* cubic P₁₆IrRu₇Pt₈ [Fm-3m]: ML-DFT-r2SCAN density 10.5 g/cc